Neural-network predictions for known or invented materials (not calculations):

ML-DFT-HSE06 run on BaMg2Sb2 (P-3m1, No. 164) finished: high-frequency relative permittivity = 8.8
ML-r²SCAN and r²SCAN+rVV10 run on NaTeF5 (Pbcm) finished: high-frequency relative permittivity = 2.19
ML-DFT-r2SCAN run on MgSnF6 (R-3, No. 148) finished: electronic contribution to the dielectric constant from r2SCAN = 2.03
ML-HSEsol run on Zn3PBr2I (Pm, No. 6) finished: high-frequency relative permittivity = 4.67
ML-DFT-r2SCAN run on Li2BeSnS4 (I-42m) finished: electronic contribution to the dielectric constant from r2SCAN = 4.83
ML-DFT-r2SCAN run on Ba2Li6Y2Zn8Te13O4 (Fdd2, No. 43) finished: electronic contribution to the dielectric constant from r2SCAN = 6.72
ML-HSEsol run on Ba3Sb2O8 (R-3m) finished: high-frequency relative permittivity = 3.28
ML-DFT-HSE06 run on Ba2CoSeO6 (Fm-3m) finished: high-frequency relative permittivity = 4.33
ML-r²SCAN and HSE06 run on AlCuMnSe3 (P21/m, No. 11) finished: high-frequency relative permittivity = 7.01
ML-DFT-r2SCAN run on Er2Ru(CO)6 (P-31m, No. 162) finished: high-frequency relative permittivity = 3.80
ML-DFT-r2SCAN run on Ba2Si3O6(TeO3)2 (P213) finished: electronic contribution to the dielectric constant from r2SCAN = 3.38
ML-r²SCAN+U and HSE06 run on Ba3MnO2(BO3)2 (P1, No. 1) finished: high-frequency relative permittivity = 3.63
ML-DFT-r2SCAN run on ordered NaGe0.5Si0.5S2 (Pmn21, No. 31) finished: high-frequency relative permittivity = 4.95
ML-DFT-HSE06 run on MnW(MoO4)2 (P21/m, No. 11) finished: high-frequency relative permittivity = 6.19
ML-r²SCAN and r²SCAN+rVV10 run on Zn2Bi2S5 (R3m, No. 160) finished: high-frequency relative permittivity = 9.2
ML-DFT-HSE06 run on Sr2GdCu2GaO7 (Ima2) finished: high-frequency relative permittivity = 4.27
ML-DFT-r2SCAN run on RaSeO3 (P21/m) finished: electronic contribution to the dielectric constant from r2SCAN = 3.25
ML-PBE0 run on TlEr2P2O8(AsO4) (C2/c, No. 15) finished: high-frequency relative permittivity = 3.05
ML-r²SCAN+U+rVV10 and HSE06 run on SiO(SeO3)·H2O (P-1, No. 2) finished: high-frequency relative permittivity = 2.68
ML-DFT-HSE06 run on Mg4V6ON12 (I-43m) finished: high-frequency relative permittivity = 6.71
ML-DFT-r2SCAN run on Ac2Si2S7 (Pc, No. 7) finished: high-frequency relative permittivity = 5.23
ML-DFT-HSE06 run on SbNi2CuO6 (R3, No. 146) finished: high-frequency relative permittivity = 7.27
ML-r²SCAN and r²SCAN+rVV10 run on CdYAgTe3 (P21/m, No. 11) finished: high-frequency relative permittivity = 8.9
ML-DFT-r2SCAN run on Bi3AuS6 (P21/c) finished: electronic contribution to the dielectric constant from r2SCAN = 12.7
ML-DFT-HSE06 run on BiYTe3 (R3m, No. 160) finished: high-frequency relative permittivity = 12.8
ML-r²SCANh run on K2CdGeTe2Zn2 (Fmm2, No. 42) finished: high-frequency relative permittivity = 7.69
ML-DFT-HSE06 run on CaGeSiO5 (C2/c) finished: high-frequency relative permittivity = 3.16
ML-DFT-r2SCAN run on YZrF7 (P21) finished: high-frequency relative permittivity = 2.22
ML-DFT-HSE06 run on SrCl2·6H2O (P321, No. 150) finished: high-frequency relative permittivity = 2.34
ML-DFT-r2SCAN run on ordered Ga3Te0.5Se0.5S2As (Pmm2, No. 25) finished: electronic contribution to the dielectric constant from r2SCAN = 7.25
ML-r²SCAN+rVV10 and HSE06 run on ordered Ba0.5Sr0.5NaInS3 (Cmcm, No. 63) finished: high-frequency relative permittivity = 4.71
ML-DFT-HSE06 run on Y3SbO6 (Pmmn) finished: high-frequency relative permittivity = 4.21